Estimated by a model fitted to DFT

R-3c AlF3(10-14) on F-43m VFeSb(110) by ML-r2SCAN+rVV10 => separation work 0.58 J/m^2
Fd-3m YPt2(110) on R-3m Ca2PI(10-14) by ML-r2SCAN+rVV10 (remark: this method failed a lab check: work of separation) => separation work 1.56 J/m^2
P63/mmc Tb(10-11) on I4/mmm TiH2(101) by ML-r2SCAN+rVV10 => separation work 2.25 J/m^2
lutetium orthovanadate (100) (I41/amd) on a thallium bismuth sulfide (0001) (R-3m) substrate by ML-r2SCAN+rVV10 => separation work 0.29 J/m^2
SrTl(110) (Pm-3m) on a PtAl(110) (P213) substrate by ML-r2SCAN+rVV10 => separation work 2.29 J/m^2
Pt3Si(10-1) (C2/m) on a CuAu3(110) (Pm-3m) substrate by ML-r2SCAN+rVV10 => separation work 2.79 J/m^2
Pt3Ge(112) (I4/mcm) on a hafnium(0001) (P63/mmc) substrate by ML-r2SCAN+rVV10 => separation work 5.28 J/m^2
tungsten ditelluride (001) (Pmn21) on a hafnium(10-10) (P63/mmc) substrate by ML-r2SCAN+rVV10 => separation work 1.55 J/m^2
Au(001) on LaAlO3(11−20) (rhombohedral perovskite structure) by ML-r2SCAN+rVV10 (remark: this method failed a lab check: a work of adhesion's change between two substrates) => ideal work of separation (W_sep) 0.88 J/m^2
CuAu(110) (P4/mmm) on a barium zirconate (100) (Pm-3m) substrate by ML-r2SCAN+rVV10 (remark: this method failed a lab check: work of separation) => separation work 1.12 J/m^2
beryllium(0001) (P63/mmc) on a beryllium telluride (111)A (F-43m) substrate by ML-r2SCAN+rVV10 (remark: this method failed a lab check: work of separation) => separation work 0.87 J/m^2
bismuth(0001) bonded to PdCoO2(01−12) by ML-r2SCAN+rVV10 (remark: this method has passed no lab check, and failed one on pairs that react) => ideal work of separation (W_sep) 0.76 J/m^2
vanadium phosphide (10-10) (P63/mmc) on a cadmium tin arsenide (100) (I-42d) substrate by ML-r2SCAN+rVV10 (remark: this method failed a lab check: work of separation) => separation work 1.15 J/m^2
arsenic pentoxide (100) (P212121) on a magnesium oxide (100) (Fm-3m) substrate by ML-r2SCAN+rVV10 => separation work 1.22 J/m^2
Ni3Ge(100) (Pm-3m) on a ScPt(110) (Pm-3m) substrate by ML-r2SCAN+rVV10 => separation work 3.94 J/m^2
TiRu(100) (Pm-3m) on a strontium hydride chloride (001) (P4/nmm) substrate by ML-r2SCAN+rVV10 (remark: this method failed a lab check: work of separation) => separation work 0.81 J/m^2